Properties predicted by machine learning for materials that may not exist (not first-principles results)

ML-r²SCAN run on CdGeTe2 (space group P21212) finished: shear modulus = 12.7 GPa
ML-r2SCAN with HSE06's shift run on amorphous La77Ni23 oxide (remark: a learned potential made the glass; this method failed a lab check) finished: predicted Tauc gap = 4.21 eV